ML-r2SCAN+rVV10 predicts that Ta15.5Al13.2Hf4.3O67.1 glass (remark: a learned potential made the glass) has a density (d) of 6.6 g/cm3. ML-r²SCAN gives orthorhombic RbNbV2O8 (space group Pnma) a predicted bandgap energy of 3.0 eV. ML-r²SCAN gives amorphous C83Zr9Mn8 (remark: a learned potential made the glass; the modulus is about 15% above a fully relaxed glass's) an elastic modulus of 166 GPa. ML-r2SCANh gives monoclinic InGa2P3 (space group Cc) an ε∞ of 9. ML-r2SCAN+rVV10 gives Te21.8Si10.1Al1.7O66.4 glass (remark: a learned potential made the glass) an elastic modulus of 51 GPa. ML-r²SCAN predicts that tetragonal MgAlBO4 (space group I-4) has a high-frequency dielectric constant ε∞ (r2SCAN) of 2.6. ML-r²SCAN gives tetragonal CaPdGa3 (space group I4mm) a predicted bandgap energy of 0.0 eV. ML-r2SCAN+rVV10 gives GeSbTeSe glass (atomic ratio Ge:Sb:Te:Se = 37:18:32:13) (remark: a learned potential made the glass) a density (d) of 5.5 g/cm3. ML-r2SCAN+U gives Ga and La on each other's sites in La4Ga6O15 (space group Ima2) (charge: 0) a close anti-site pair energy of 2.9 eV. ML-r2SCAN with HSE06 band edges predicts that N on O's site in BaAl4O7 (space group Pmn21) (in the growth that favours it most) (remark: further charges may be stable) has a midgap formation energy of 1.7 eV. ML-r2SCAN+rVV10 with HSE06 band edges gives the nickel monoaluminide (110)/beryllium oxide (10−10) interface a Schottky barrier Φn of 5.1 eV. ML-r2SCAN with HSE06 band edges predicts that a Mn substitutional on W (Mn_W) in orthorhombic Y2WO6 (space group P212121) (remark: further charges may be stable) has a transition level ε(0/-1) measured from the VBM of 1.5 eV. ML-r2SCAN with HSE06's shift predicts that Zn31.6Ti9.3La3.6O55.6 glass (remark: a learned potential made the glass; this method failed a lab check) has a predicted Tauc-plot optical bandgap of 3.6 eV. ML-r2SCAN+rVV10 with HSE06 band edges predicts that Zn(0001) on Sc2Si2O7(111) (thortveitite structure) has a Schottky barrier Φn of 2.0 eV. ML-r2SCAN+rVV10 with HSE06 band edges predicts that a film of InGaO3(10-12) on lanthanum oxychloride (001) has a valence band offset of InGaO3 with respect to LaOCl of -0.9 eV. ML-r2SCAN with HSE06's shift gives Sr–Al–O–N glass (34.1 at.% Sr, 18.4 at.% Al, 19 at.% O and 28.5 at.% N) (remark: a learned potential made the glass; this method failed a lab check) a predicted Tauc-plot optical bandgap of 2.6 eV.